# Predictions of a model fitted to DFT for possibly hypothetical materials (not simulated directly)

Calculations on monolayer BiOI on Au(110) with ML-r2SCAN+rVV10 with HSE06 band edges (remark: this method failed a lab check) yield a Schottky barrier to the conduction band of -0.40 eV.
With ML-r2SCAN+rVV10 with HSE06 band edges, we obtain for monolayer PdS2 on Ga(010) (remark: this method failed a lab check) a Schottky barrier to the conduction band of 0.63 eV.
Calculations on the Zn(10-10)/1L-GaS junction with ML-r2SCAN+rVV10 with HSE06 band edges (remark: this method failed a lab check) yield a Schottky barrier to the conduction band of 0.74 eV.
With ML-r2SCAN+rVV10 with HSE06 band edges, we obtain for the Pd(100)/1L-MoSi2N4 junction (remark: this method failed a lab check) a Schottky barrier to the conduction band of 0.50 eV.
With ML-r2SCAN+rVV10 with HSE06 band edges, we obtain for the ZrC(100)/1L-BiOCl junction (remark: this method failed a lab check) a Schottky barrier to the conduction band of -0.35 eV.
Calculations on the Ni(100)/1L-Sb2Te3 junction with ML-r2SCAN+rVV10 with HSE06 band edges (remark: this method failed a lab check) yield a Schottky barrier to the conduction band of -0.18 eV.
With ML-r2SCAN+rVV10 with HSE06 band edges, we obtain for the ZrN(100)/1L-PtTe2 junction (remark: this method failed a lab check) a Schottky barrier to the conduction band of 0.60 eV.
Calculations on the VS2/1L-BiOBr junction with ML-r2SCAN+rVV10 with HSE06 band edges (remark: this method failed a lab check) yield a Schottky barrier to the conduction band of 0.79 eV.
With ML-r2SCAN+rVV10 with HSE06 band edges, we obtain for the PtTe2/1L-GaTe junction (remark: this method failed a lab check) a Schottky barrier to the conduction band of 0.79 eV.
Calculations on the NbSe2/1L-ZrNCl junction with ML-r2SCAN+rVV10 with HSE06 band edges (remark: this method failed a lab check) yield a Schottky barrier to the conduction band of 1.13 eV.
Calculations on the NiTe2/1L-GeS junction with ML-r2SCAN+rVV10 with HSE06 band edges (remark: this method failed a lab check) yield a Schottky barrier to the conduction band of 1.35 eV.
With ML-r2SCAN+rVV10 with HSE06 band edges, we obtain for the Mo(111)/1L-WS2 junction (remark: this method failed a lab check) a Schottky barrier to the conduction band of 0.67 eV.
With ML-r2SCAN+rVV10 with HSE06 band edges, we obtain for the VTe2/1L-Bi2Te3 junction (remark: this method failed a lab check) a Schottky barrier to the conduction band of -0.18 eV.
With ML-r2SCAN+rVV10 with HSE06 band edges, we obtain for the Au(111)/1L-WSSe (Se side down) junction (remark: this method failed a lab check) a Schottky barrier to the conduction band of 1.15 eV.
Calculations on the TiSe2/1L-MoSe2 junction with ML-r2SCAN+rVV10 with HSE06 band edges (remark: this method failed a lab check) yield a Schottky barrier to the conduction band of 1.54 eV.
Calculations on the Ta(111)/1L-PdS2 junction with ML-r2SCAN+rVV10 with HSE06 band edges (remark: this method failed a lab check) yield a Schottky barrier to the conduction band of 1.42 eV.
With ML-r2SCAN+rVV10 with HSE06 band edges, we obtain for the Ta2Se/1L-MoSe2 junction (remark: this method failed a lab check) a Schottky barrier to the conduction band of 0.29 eV.
Calculations on monolayer TiS3 on Nb(110) with ML-r2SCAN+rVV10 with HSE06 band edges (remark: this method failed a lab check) yield a Schottky barrier to the conduction band of -0.07 eV.
Calculations on the 1T-TaSe2/1L-GaS junction with ML-r2SCAN+rVV10 with HSE06 band edges (remark: this method failed a lab check) yield a Schottky barrier to the conduction band of 1.41 eV.
Calculations on monolayer GaS on Ga(010) with ML-r2SCAN+rVV10 with HSE06 band edges (remark: this method failed a lab check) yield a Schottky barrier to the conduction band of 0.88 eV.
Calculations on the Bi(01-12)/1L-PbI2 junction with ML-r2SCAN+rVV10 with HSE06 band edges (remark: this method failed a lab check) yield a Schottky barrier to the conduction band of -0.09 eV.
With ML-r2SCAN+rVV10 with HSE06 band edges, we obtain for the RuAl(110)/1L-PdSe2 junction (remark: this method failed a lab check) a Schottky barrier to the conduction band of 1.00 eV.
With ML-r2SCAN+rVV10 with HSE06 band edges, we obtain for the V(110)/1L-TiS3 junction (remark: this method failed a lab check) a Schottky barrier to the conduction band of -0.05 eV.
With ML-r2SCAN+rVV10 with HSE06 band edges, we obtain for the 1T-TaS2/1L-BiOI junction (remark: this method failed a lab check) a Schottky barrier to the conduction band of 0.45 eV.